Approximate values from a learned model for known or invented materials:

crystal  method  remark  valence offset (film less substrate) [eV]
Amm2 BaTiO3(100) on Cmcm Ta3N5(001)  ML-r2SCAN+rVV10 with HSE06 band edges  -  -1.76
Pm-3m CsPbCl3(110) on Pm-3m SrTiO3(100)  ML-r2SCAN+rVV10 with HSE06 band edges  -  2.38
hexagonal Sr₃GaN₃(0001) on orthorhombic Sr₂SnS₄(100), fit 2  ML-r2SCAN+rVV10 with HSE06 band edges  -  1.52
tetragonal CuAlS₂(110) on rhombohedral RbTmS₂(0001), fit 2  ML-r2SCAN+rVV10 with HSE06 band edges  4f levels left out  -2.28
tetragonal TmOI(001) on cubic Ge(110)  ML-r2SCAN+rVV10 with HSE06 band edges  4f levels left out  -2.17
spinel ZnCr₂O₄(100) on tetragonal CuGaSe₂(103)  ML-r2SCAN+rVV10 with HSE06 band edges  -  -1.72
tetragonal AgAlS₂(110) on rhombohedral double perovskite Ba₂BiSbO₆(101̄4)  ML-r2SCAN+rVV10 with HSE06 band edges  -  0.15
β-BaO₂H₂(001) on hexagonal ZnO(0001)B, fit 2  ML-r2SCAN+rVV10 with HSE06 band edges  -  -1.09
monoclinic ScNbO₄(110) on hexagonal SrP(101̄0)  ML-r2SCAN+rVV10 with HSE06 band edges  -  -4.18
cubic BAs(110) on benitoite-type BaTiSi₃O₉(0001)  ML-r2SCAN+rVV10 with HSE06 band edges  -  3.05
kesterite-type Cu₂ZnSnS₄(100) on cubic BaS(100)  ML-r2SCAN+rVV10 with HSE06 band edges  -  0.18
monoclinic BiScO₃(010) on orthorhombic PtSe₂(001)  ML-r2SCAN+rVV10 with HSE06 band edges  -  -1.66
rhombohedral ZnGeO₃(0001) on cubic CdTe(110)  ML-r2SCAN+rVV10 with HSE06 band edges  -  -1.99
cubic GeTe(110) on cubic AlP(110)  ML-r2SCAN+rVV10 with HSE06 band edges  -  1.49
palmierite-type Sr₃V₂O₈(0001) on orthorhombic In₄Se₃(010)  ML-r2SCAN+rVV10 with HSE06 band edges  -  -2.70
tetragonal Pb₂ZrTiO₆(110) [perovskite (100)] on cubic Hg₃S₂Cl₂(100)  ML-r2SCAN+rVV10 with HSE06 band edges  -  0.92
monoclinic Ga₂O₃(100) on cubic GeTe(110), fit 3  ML-r2SCAN+rVV10 with HSE06 band edges  -  -3.30
orthorhombic K₂Se₃(110) on tetragonal Cu₂ZnGeS₄(001)  ML-r2SCAN+rVV10 with HSE06 band edges  -  -0.33
tetragonal AlInP₂(112) [zincblende (110)] on tetragonal SrS₂(112)  ML-r2SCAN+rVV10 with HSE06 band edges  -  -0.06
antifluorite K₂Te(111) on cubic PbS(100), fit 2  ML-r2SCAN+rVV10 with HSE06 band edges  -  -0.65
hexagonal BeO(101̄0) on monoclinic HgCdO₂(100)  ML-r2SCAN+rVV10 with HSE06 band edges  -  -1.45
cubic AlP(110) on rhombohedral SrCN₂(011̄2)  ML-r2SCAN+rVV10 with HSE06 band edges  -  1.91
cubic BAs(110) on orthorhombic MgB₄(100)  ML-r2SCAN+rVV10 with HSE06 band edges  -  -1.05
cubic ZnTe(110) on rhombohedral Ba₃As₂O₈(011̄5)  ML-r2SCAN+rVV10 with HSE06 band edges  -  3.37